ML-r2SCAN with HSE06 band edges predicts that a Li_Zn center in ZnSiO3 (C2/c, #15) (under the most favorable growth conditions for the defect) (remark: further charges may be stable) has an energy of defect formation with the Fermi level at the gap centre of 0.27 eV.

ML-HSE06 with spin–orbit coupling predicts that the GaP–Ga0.9375In0.0625As heterointerface on a (110) GaP substrate (remark: this method failed a lab check) has a valence band offset (GaP relative to In0.0625Ga0.9375As) of -0.82 eV.

ML-r2SCAN+U gives Zn2P2O7 (C2/m, #12) an effective hole mass of 1.86 mₑ.

ML-r2SCAN+rVV10 predicts that the NaHoS2 (0001) (R-3m)/GaAs (110) (F-43m) interface, coincidence cell 2 (remark: this method failed a lab check) has a W_sep of 0.25 J m-2.

ML-r²SCAN gives Mn15Ni16Ga (Fm-3m, #225) a formation energy of -0.28 eV per atom.

ML-r2SCAN on a learned potential's paths predicts that Mg migration by the vacancy mechanism in Mg6PtO8 (Fm-3m) (charge: 2, path: the easiest) has a diffusion energy barrier of 0.88 eV.

ML-r²SCAN gives an isolated Te solute atom in Al (Fm-3m, #225) a solution energy relative to the elemental solute of 1.79 eV.

ML-r²SCAN predicts that La3Pd7Ge4 (C2/m, #12) (remark: without LO-TO splitting) has a highest optical phonon frequency at Γ of 211 cm-1.

ML-r2SCAN+rVV10 gives CuAl2-structured Ni2B (112) covered by Pd (001) (remark: this method failed a lab check) a W_sep of 4.01 J m-2.

ML-r²SCAN predicts that MgGa2SiN4(102) (I-42m, #121) has an ionization potential of 5.26 eV.

ML-r²SCAN gives Ta6W5Ga (Immm, #71) a plasma energy of 4.12 eV.

ML-r2SCAN with HSE06 band edges predicts that a V_O center in Sr4BiPO (I4mm, #107) (under the most favorable growth conditions for the defect) (remark: further charges may be stable) has an energy of defect formation with the Fermi level at the gap centre of 0.12 eV.

ML-r²SCAN predicts that Li2GaRhTi2O8 (P4_32_12, #96) (remark: without LO-TO splitting) has a highest optical phonon frequency at Γ of 747 cm-1.

ML-HSE06 predicts that CsCrTeSe (F-43m, #216) has an estimated energy band gap of 0.90 eV.

ML-r²SCAN gives Ca3Ir2Si4 (C2/m, #12) an estimated energy band gap of 0.00 eV.

ML-PBEsol predicts that Zr5Si2Sb(001) (I4/mcm, #140) has an E_surf of 1.58 J m-2.

ML-r2SCAN+rVV10 with HSE06 band edges gives the Pd16S7 (110) (I-43m)/CdSe (10-10) (P6_3mc) interface (remark: this method failed a lab check) an electron injection barrier of 0.29 eV.

ML-r²SCAN predicts that K2BaH3N2(101) (P4_2/mmc, #131) has an E_surf of 0.19 J m-2.

ML-r²SCAN gives W3Ti2(20-3) (C2/m, #12) a work function Φ of 4.48 eV.

ML-r²SCAN predicts that ZrRhGa(0001) (P-62m, #189) has a ΔE_F* (r2SCAN) of -2.48 eV.

ML-r²SCAN predicts that Ba2Ta2SiNi4O13 (P-1, #2) has an effective hole mass of 8.1 mₑ.

ML-HSE06 gives Li4Ba3Si2N6(11-1) (C2/m, #12) (from the bulk band edges) an ionization potential of 2.29 eV.

ML-r²SCAN gives InAlAs2 (110) covered by NbZn3 an interface energy of 1.00 J m-2.

ML-HSE06 predicts that amorphous Si–Mg–Ti–O–N (22.4 at.% Si, 18.1 at.% Mg, 2.6 at.% Ti, 34.1 at.% O and 22.7 at.% N) (remark: a learned potential made the glass) has an estimated Eg including tail states of 3.48 eV.